Surrogate-model predictions

{"compound": "Cu₆Sn₅(100) deposited on MgWO₄(110)", "method": "estimated r²SCAN+rVV10", "remark": "this method failed a lab check: work of separation", "work of separation per unit area [J/m²]": 0.58}
{"compound": "BaI₂(100) deposited on KLaO₂(101̄4)", "method": "estimated r²SCAN+rVV10", "work of separation per unit area [J/m²]": 0.31}
{"compound": "CaGeN₂(110) deposited on TlBiTe₂(0001)", "method": "estimated r²SCAN+rVV10", "work of separation per unit area [J/m²]": 0.38}
{"compound": "Zr₂Si(001) deposited on ScAlN₂(010) [wurtzite (10-10)]", "method": "estimated r²SCAN+rVV10", "remark": "this method failed a lab check: work of separation", "work of separation per unit area [J/m²]": 2.24}